Rough figures, taken from calculations and perturbed at random

HfO2 [Pca21], complex of an Al_Hf substitution and substitutional Ti on the Hf sublattice by approximate HSE06 -> -2/-3 level, VBM-referenced 5.11 eV
α-Al2O3, nearest-neighbor pair of a zirconium atom occupying an aluminum site and a fluorine atom occupying an oxygen site by approximate HSE06 -> charge-conserving binding energy for F_O(+1) + Zr_Al(-1) → F_O–Zr_Al(0) 1.01 eV
diamond cubic Si [Fd-3m], Sn on Si's site next to interstitial Cl by approximate HSE06 (remark: Sn_Si–Cl_i(+1) is lower with its parts further apart) -> reaction energy gain for Sn_Si(0) + Cl_i(+1) → Sn_Si–Cl_i(+1) 0.15 eV
α-quartz SiO2, Pt_i, q = 0 by approximate HSE06 -> migration barrier (along [0 0 1]) 0.67 eV
monoclinic ZrO2 [P21/c], C on O's site next to C on O's site by approximate HSE06 (remark: a level of C_O–C_O may be missing) -> neutral complex dissociation energy 4.7 eV
zinc-blende GaAs [F-43m], Zn_Ga-V_As pair by approximate HSE06 (remark: v_As can rearrange into a lower defect) -> binding energy of the complex formed via Zn_Ga(-1) + v_As(+3) → Zn_Ga–v_As(+2) 1.32 eV
β-Ga2O3, Al on Ga's site next to Ti on Ga's site by approximate HSE06 -> energy lowering upon pairing, Al_Ga(0) + Ti_Ga(0) → Al_Ga–Ti_Ga(0) 0.09 eV